Fe0.75Mn0.25's ML-estimated elastic constant C44 is 127 GPa.